Estimates from a network trained on simulations for known or invented materials (not first-principles results).

We ran ML-r²SCAN on Al4SrS7 in P1, No. 1 and found that its ⟨ħω_LO⟩ is 22.2 meV. We ran ML-r²SCAN on Sc7BiY8O24 in P-1, No. 2 and found that its ⟨ħω_LO⟩ is 68.2 meV. When Te2S in R3m is calculated with ML-r²SCAN+rVV10 and r²SCAN, the ⟨ħω_LO⟩ is 21.8 meV. When Rb2NaAlF6 in R-3m is calculated with ML-r²SCAN, the ⟨ħω_LO⟩ is 40.3 meV. When Ca3As2 in P-3m1 is calculated with ML-r²SCAN+rVV10 and r²SCAN, the ⟨ħω_LO⟩ is 26.9 meV. We ran ML-r²SCAN on SnRaO3 in Pnma, No. 62 and found that its ⟨ħω_LO⟩ is 53.7 meV. When PtRb2S2 in Immm, No. 71 is calculated with ML-r²SCAN+rVV10 and r²SCAN, the ⟨ħω_LO⟩ is 20.7 meV. When CaGeSnO5 in C2/c, No. 15 is calculated with ML-r²SCAN, the ⟨ħω_LO⟩ is 53.1 meV.